Estimated by a model fitted to DFT

| Formula | Space group | System | Theory | Remark | Result |
|---|---|---|---|---|---|
| CaF2 | - | mobile interstitial Si with charge +4, fluorite-type | ML-r2SCAN | - | migration barrier 2.3 eV |
| bixbyite In2O3 | - | single Hf atom replacing In paired with S substituting for O at nearest-neighbour distance | surrogate HSE06 | - | binding energy (attraction positive) for Hf_In(+1) + S_O(+6) → Hf_In–S_O(+7) -1.72 eV |
| HfZrO4 | Pc | one Al atom in place of a host Hf atom in the first coordination shell of a vacancy on the Hf sublattice, an ordered alloy | ML-predicted HSE06 | shallow levels aren't counted | (0/-1) level measured from the valence band maximum 1.22 eV |
| TiO2 | P42/mnm | Fe_i in the +3 charge state, rutile | ML-HSE06 | - | migration barrier 1.06 eV |
| 2H-WS2 | - | Fe atom occupying a W site next to an extra, interstitial H atom | estimated HSE06 | shallow levels aren't counted | energy of the +1/-1 transition above the valence band top 0.29 eV |
| α-quartz SiO2 | - | Fe_Si substitutional defect next to K at an interstitial site | ML-HSE06 | shallow levels aren't counted | E(+1/0) − E_VBM 1.32 eV |
| Y3Al5O12 | - | Ru interstitial with charge +2, garnet | ML-predicted r2SCAN | - | rate-limiting migration barrier 1.47 eV |
| Si3N4 | P63/m | interstitial zinc diffusion, β-phase, charge 0 | surrogate HSE06 | - | migration barrier 0.16 eV |
| HfSiO4 | I41/amd | Sc_Hf substitutional defect adjacent to one W atom in place of a host Hf atom | ML-HSE06 | - | pair binding energy for a Fermi level at the conduction band's bottom -1.24 eV |
| wurtzite BeO | - | nearest-neighbor pair of a V_O vacancy and Ta substituting for Be | ML-estimated HSE06 | - | neutral complex dissociation energy 3.47 eV |
| crystalline InGaZnO4, with Ga and Zn ordered in rows | - | Hf at a site normally held by In paired with one La atom in place of a host Zn atom at nearest-neighbour distance | surrogate HSE06 | - | binding energy with the Fermi level at mid-gap -0.08 eV |
| rutile GeO2 | - | indium substituting for germanium paired with tellurium in place of one oxygen atom | ML-predicted HSE06 | - | binding energy (positive if they attract) (In_Ge(-1) + Te_O(0) → In_Ge–Te_O(-1)) 0.09 eV |
| monoclinic ZrO2 | - | Al substituting for Zr next to substitutional In on the Zr sublattice | surrogate HSE06 | - | defect-pair binding energy for Al_Zr(-1) + In_Zr(-1) → Al_Zr–In_Zr(-2) 0.02 eV |
| wurtzite AlN | P63mc | S occupying one N site next to In substituting for Al | surrogate HSE06 | shallow levels aren't counted | (0/-1) level measured from the valence band maximum 5.5 eV |
| β-Ga2O3 | C2/m | complex of Be on the Ga sublattice and Mo occupying one Ga site at nearest-neighbour separation | ML-predicted HSE06 | - | binding energy (positive if they attract) (Be_Ga(-1) + Mo_Ga(0) → Be_Ga–Mo_Ga(-1)) 0.09 eV |
| bixbyite Y2O3 | - | Mg_Y substitutional defect immediately neighbouring an interstitial Fe atom | surrogate HSE06 | - | binding energy (positive if they attract) (Fermi level at mid-gap) 0.76 eV |
| zinc-blende ZnS | F-43m | nearest-neighbour pair of one Zr atom in place of a host Zn atom and C on the S sublattice | estimated HSE06 | - | E_B (neutral) 4.34 eV |
| monoclinic HfO2 | - | Mn_Hf-Ti_Hf pair | ML-predicted HSE06 | - | binding energy with the Fermi level at the conduction band's bottom -0.82 eV |
| ZrSiO4 | I41/amd | Sr on the Zr sublattice paired with a vacant Zr site at nearest-neighbour distance | ML-predicted HSE06 | - | binding energy (positive if they attract) (Fermi level at mid-gap) -1.72 eV |
| CdTe | F-43m | Nb_Cd–V_Cd pair, q = -1, zinc-blende | ML-predicted r2SCAN | - | rate-limiting migration barrier 1.41 eV |
| diamond cubic silicon | - | defect pair of a silicon self-interstitial and vanadium in an interstitial position | surrogate DFT-HSE06 | - | binding energy of the complex for E_F = E_v + E_g/2 (energy released on pairing) 2.08 eV |
| rock-salt MgO | - | Li on Mg's site next to O on Mg's site | surrogate HSE06 | - | binding energy with pair and constituents neutral 3.37 eV |
| tetragonal SrTiO3 | - | P on Sr's site next to a vacancy of Ti | estimated HSE06 | - | binding energy associated with P_Sr(+3) + v_Ti(-4) → P_Sr–v_Ti(-1) 1.2 eV |
| SiC | P63mc | +2 state of interstitial Co, 4H | estimated r2SCAN | - | activation energy for migration 2.11 eV |
| InP | - | Cr(i) with charge +2, zinc-blende | estimated r2SCAN | - | kinetic barrier to long-range diffusion 0.98 eV |
| α-Al2O3 | R-3c | Mg atom occupying an Al site paired with a Fe interstitial | surrogate HSE06 | shallow levels aren't counted | thermodynamic +2/+1 level above the valence band 2.06 eV |
| bulk 2H-MoS2 | - | substitutional Fe on the Mo sublattice next to a Li atom at an interstitial site | estimated HSE06 | - | neutral-state association energy -0.05 eV |
| zinc-blende GaAs | - | Te_As-Li_i complex | surrogate HSE06 | - | binding energy at E_F = mid-gap -0.34 eV |
| cuprite Cu2O | - | Ga occupying one Cu site adjacent to the Sc-on-Cu substitution | ML-predicted HSE06 | shallow levels aren't counted | transition level above valence band (+1/0) 1.64 eV |
| diamond-cubic Ge | Fd-3m | complex of a single N atom replacing Ge and one Ru atom in place of a host Ge atom at nearest-neighbour separation | ML-predicted HSE06 | shallow levels aren't counted | transition level above valence band (+1/-1) 0.62 eV |
| LaAlO3 | - | interstitially diffusing Ni in charge state 0, rhombohedral | estimated HSE06 | - | migration barrier 1.22 eV |
| wurtzite GaN | - | sodium atom at an interstitial site beside a nitrogen atom at an interstitial site | ML-estimated HSE06 | - | pair binding energy (N_i(+1) + Na_i(+1) → N_i–Na_i(+2)) -0.38 eV |